1. rhombohedral CaSi₄C₄ (space group R-3m), (0001) surface plane, from the bulk band edges: ML-DFT (r2SCAN) ionization energy 2.37 eV
2. tetragonal Cr-Al compound Cr₄Al₃ (space group I4/mmm): ML-DFT (r2SCAN) plasma frequency 2.10 eV
3. orthorhombic zirconium zinc carbide Zr₃ZnC (space group Cmmm), (100) surface plane: ML-DFT (r2SCAN) surface energy 1.90 J/m2
4. monoclinic Sr₂YSbO₆ (space group P2₁/c), at 300 K: ML-DFT (r2SCAN) isotopically pure lattice thermal conductivity 3.6 W/(m K)
5. amorphous SiO2/HfO2 with an oxide layer of Ge, at 10.9×10¹⁴ cations/cm²: ML-DFT (r2SCAN) (remark: a learned potential made the glass; this method failed a lab check; the HfO2 is largely crystalline) threshold shift -0.060 V
6. GaAs₀.₁₈₇₅Sb₀.₈₁₂₅–GaSb heterointerface, pseudomorphic on AlP₀.₆₈₇₅Sb₀.₃₁₂₅(001): ML-HSE06 + SOC (remark: this method failed a lab check) electron barrier from the first layer into the second 0.00 eV
7. cubic VH₂(111) contact on rhombohedral NaN₃(01-12): ML-r²SCAN+rVV10 with HSE06 band edges (remark: this method failed a lab check) electron barrier 2.55 eV
8. orthorhombic MgCoSiO₄ (space group Imma): ML-r²SCAN+U mean electron mass 13.0 m_e
9. amorphous Fe55Si23Ta22: ML-DFT (r2SCAN) (remark: a learned potential made the glass) density 9.78 g/cm³
10. Mo(110)/B-terminated ScB₂(11−21): ML-r²SCAN+rVV10 (remark: this method failed a lab check) work of separation 5.24 J/m²
11. hexagonal Sr₃MgZr₂Ti₂S₁₂ (space group P6₃/mmc): ML-HSE06, on the structure from r²SCAN+rVV10 electronic permittivity in HSE06 6.91
12. half-Heusler TmNiSb(110)/orthorhombic LaFeO₃(100) stack: ML-r²SCAN+rVV10 with HSE06 band edges (remark: 4f levels left out) valence offset (film less substrate) 2.72 eV
13. monoclinic KOsONCl₅ (space group P2₁/m): ML-r²SCAN+rVV10 energy of formation -1.01 eV/atom
14. BiMnCl4 (space group P4/nnc): ML-DFT (r2SCAN) energy of formation -1.24 eV/atom
15. rhombohedral thallium protactinium fluoride TlPaF₆ (space group R-3m): ML-DFT (r2SCAN) static permittivity 13.1
16. trigonal Zr₃Nb₃Po₂I₆Cl₈ (space group P3m1): ML-DFT (r2SCAN) electronic permittivity by r2SCAN 6.30